Machine-learning estimates, not calculations

Compound	System	Method	Remark	-1/-2 ionization level above the VBM [eV]
polar orthorhombic HfO2	nearest-neighbor pair of interstitial hydrogen and substitutional sulfur on the oxygen sublattice	ML-estimated HSE06	shallow levels aren't counted	5.87